W (110) [Pm-3n]/cubic MgO (100) interface, fit 2 by ML-r²SCAN+rVV10 with HSE06 band edges (remark: this method failed a lab check) -> Schottky barrier Φn 2.60 eV
tetragonal MnIr (112)/rhombohedral Sb2Te3 (0001) interface by ML-r²SCAN+rVV10 with HSE06 band edges (remark: this method failed a lab check) -> Schottky barrier Φn -0.13 eV
Fd-3m TiW(110) [bcc (110)] on P42/mnm MgSb2O6(101) by ML-r²SCAN+rVV10 with HSE06 band edges (remark: this method failed a lab check) -> Schottky barrier Φn -0.22 eV
Pbam Ru5Si3(010) on R-3m Ge4As2Te7(0001) by ML-r²SCAN+rVV10 with HSE06 band edges (remark: this method failed a lab check) -> Schottky barrier Φn 0.15 eV
tetragonal TaAs (001)/tetragonal MgF2 (110) interface by ML-r²SCAN+rVV10 with HSE06 band edges (remark: this method failed a lab check) -> Schottky barrier Φn 2.34 eV
cubic Pt (100)/rhombohedral RbNdO2 (0001) interface by ML-r²SCAN+rVV10 with HSE06 band edges (remark: this method failed a lab check; 4f levels left out) -> Schottky barrier Φn 4.05 eV
hexagonal C (0001)/cubic ScF3 (100) interface by ML-r²SCAN+rVV10 with HSE06 band edges (remark: this method failed a lab check) -> Schottky barrier Φn 1.22 eV
cubic PrB6 (111)/orthorhombic SnWO4 (100) interface by ML-r²SCAN+rVV10 with HSE06 band edges (remark: this method failed a lab check; 4f levels left out) -> Schottky barrier Φn 0.12 eV